- Pb2PoTe in I41/amd: ML-r2SCAN and r2SCAN+rVV10 clamped-ion dielectric permittivity ε(∞) 27